Estimates for ideal, clean interfaces

ML-predicted r2SCAN+rVV10 gives a Co2FeAl(100) [Fm-3m]/GaSb(100) [F-43m] stack (remark: this method failed a lab check: work of separation) a work of separation W_sep of 2.65 J/m2. ML-predicted r2SCAN+rVV10 gives a NbAs2(10-1) [C2/m]/Co2FeGa(111) [Fm-3m] stack a work of separation W_sep of 3.06 J/m2. ML-predicted r2SCAN+rVV10 gives Mg(0001) on RuSi(110) (remark: this method has passed no lab check, and failed one on pairs that react) a work of separation W_sep of 2.26 J/m2. ML-predicted r2SCAN+rVV10 gives a TbAs(100) [Fm-3m]/GaAs(110) [F-43m] stack (remark: this method failed a lab check: work of separation) a work of separation W_sep of 0.61 J/m2. ML-predicted r2SCAN+rVV10 gives a Cr3C2(101) [Pnma]/Cu2O(110) [Pn-3m] stack (remark: this method failed a lab check: work of separation) a work of separation W_sep of 2.42 J/m2. ML-predicted r2SCAN+rVV10 gives a ScNiSb(110) [F-43m]/BaSnO3(100) [Pm-3m] stack a work of separation W_sep of 2.38 J/m2. ML-predicted r2SCAN+rVV10 predicts that an YPO4(110) [I4_1/amd]/AlN(10-10) [P6_3mc] stack has a work of separation W_sep of 1.19 J/m2. ML-predicted r2SCAN+rVV10 predicts that a NbAs(001) [I4_1md]/Nb4N5(001) [I4/m] stack has a work of separation W_sep of 3.53 J/m2. ML-predicted r2SCAN+rVV10 predicts that a PdCoO2(01-12) [R-3m]/Na3AgO2(011) [Ibam] stack (remark: this method failed a lab check: work of separation) has a work of separation W_sep of 1.18 J/m2. ML-predicted r2SCAN+rVV10 gives a Co(0001) [P6_3/mmc]/Ag(100) [Fm-3m] stack a work of separation W_sep of 2.71 J/m2. ML-predicted r2SCAN+rVV10 predicts that Pm-3m TmIn3(100) on Pm-3m MgPd(110) has a work of separation W_sep of 2.12 J/m2. ML-predicted r2SCAN+rVV10 gives a W2B(001) [I4/mcm]/PrOBr(001) [P4/nmm] stack (remark: this method failed a lab check: work of separation) a work of separation W_sep of 0.76 J/m2. ML-predicted r2SCAN+rVV10 gives a DyH2(111) [Fm-3m]/Co(111) [Fm-3m] stack a work of separation W_sep of 2.48 J/m2. ML-predicted r2SCAN+rVV10 predicts that a Ca2Si(100) [Pnma]/LiNbO2(0001) [P6_3/mmc] stack has a work of separation W_sep of 1.44 J/m2. ML-predicted r2SCAN+rVV10 gives Cu(111) on BaO(001) (remark: this method failed a lab check: a work of adhesion's change between two substrates) a work of separation W_sep of 0.85 J/m2. ML-predicted r2SCAN+rVV10 gives a Cu2ZnSiTe4(001) [I-42m]/IrAs3(100) [Im-3] stack a work of separation W_sep of 0.7 J/m2.